# Estimates from a network trained on simulations for real and hypothetical materials (not calculations)

When C14H13NO3S (P2_1/c, #14) is calculated with ML-r2SCAN+rVV10, the shear modulus is 5.4 GPa.